Surrogate-model predictions

Calculations on I41/amd YSi2(001) on I4/mmm HfH2(101) with estimated r2SCAN+rVV10 yield a W_sep of 2.3 J/m2.
Calculations on I4/mcm Mo5Si3(110) on Im-3m Nb(110) with estimated r2SCAN+rVV10 yield a W_sep of 4.4 J/m2.
With estimated r2SCAN+rVV10, we obtain for the Mg₂Sn(110) [Fm-3m]/Li₂AgSb(100) [F-43m] interface a W_sep of 1 J/m2.
With estimated r2SCAN+rVV10, we obtain for the GaN(11-20) [P6₃mc]/BaSrTi₂O₆(100) [I4mm] [perovskite (110)] interface a W_sep of 1.2 J/m2.
With estimated r2SCAN+rVV10, we obtain for the Ag(110) [Fm-3m]/Ti₄O₅(100) [I4/m] interface a W_sep of 1.5 J/m2.
Calculations on the TlI(111) [Cmcm]/CuInSe₂(110) [I-42d] interface with estimated r2SCAN+rVV10 yield a W_sep of 0.3 J/m2.
With estimated r2SCAN+rVV10, we obtain for the AlInP₂(100) [P-4m2] [zincblende (110)]/PbBrF(001) [P4/nmm] interface a W_sep of 0.2 J/m2.
Calculations on the Rh(100) [Fm-3m]/BN(0001) [P6₃/mmc] interface with estimated r2SCAN+rVV10 (remark: this method failed a lab check: work of separation) yield a W_sep of 0.8 J/m2.
Calculations on the ZrNi₃(0001) [P6₃/mmc]/Ta₂AlC(0001) [P6₃/mmc] interface with estimated r2SCAN+rVV10 yield a W_sep of 5 J/m2.
With estimated r2SCAN+rVV10, we obtain for the Nb₂Se₃(10-1) [P2₁/m]/NbAs(101) [I4₁md] interface a W_sep of 0.8 J/m2.
With estimated r2SCAN+rVV10, we obtain for the Cu(111) [Fm-3m]/RuSb₂(101) [Pnnm] interface (remark: this method failed a lab check: work of separation) a W_sep of 2.3 J/m2.
Calculations on the Cs₂O(0001) [R-3m]/HfO₂(001) [P4₂/nmc] interface with estimated r2SCAN+rVV10 yield a W_sep of 0.5 J/m2.
Calculations on the LuS(100) [Fm-3m]/NaCl(110) [Fm-3m] interface with estimated r2SCAN+rVV10 (remark: this method failed a lab check: work of separation) yield a W_sep of 0.5 J/m2.
Calculations on the ScPt(110) [Pm-3m]/WC(10-11) [P-6m2] interface with estimated r2SCAN+rVV10 yield a W_sep of 3.4 J/m2.
With estimated r2SCAN+rVV10, we obtain for the Zr₂Ni(110) [I4/mcm]/ZrB₂(0001) [P6/mmm] interface a W_sep of 7.4 J/m2.
With estimated r2SCAN+rVV10, we obtain for the CuInS₂(110) [I-42d]/Pb₂OClF(010) [Cmme] interface a W_sep of 0.5 J/m2.
With estimated r2SCAN+rVV10, we obtain for the YMg(111) [Pm-3m]/LiRhO₂(0001) [R-3m] interface (remark: this method failed a lab check: work of separation) a W_sep of 2.3 J/m2.
With estimated r2SCAN+rVV10, we obtain for the Ni₃Si(110) [Pm-3m]/Ti₆O(10-10) [P-31c] interface a W_sep of 5.5 J/m2.
With estimated r2SCAN+rVV10, we obtain for the CoGe₂(111) [Cmce]/MgAu(110) [Pm-3m] interface a W_sep of 1.8 J/m2.
Calculations on Fd-3m HfMo2(111) on P63/mmc Hf(0001) with estimated r2SCAN+rVV10 yield a W_sep of 5.8 J/m2.
Calculations on the Co₂MnSi(110) [Fm-3m]/CaPtF₆(01-12) [R-3] interface with estimated r2SCAN+rVV10 (remark: this method failed a lab check: work of separation) yield a W_sep of 1.6 J/m2.
Calculations on the Nb₅Ge₃(110) [I4/mcm]/GeO₂(10-10) [P3₁21] interface with estimated r2SCAN+rVV10 (remark: this method failed a lab check: work of separation) yield a W_sep of 3.4 J/m2.
Calculations on the ThRh₃(100) [Pm-3m]/PdCoO₂(01-15) [R-3m] interface with estimated r2SCAN+rVV10 yield a W_sep of 3.2 J/m2.
Calculations on the CoAl(110)/Hf-terminated SrHfO₃(010) interface with estimated r2SCAN+rVV10 (remark: this method failed a lab check: a work of adhesion's change between two substrates) yield a W_sep of 1.3 J/m2.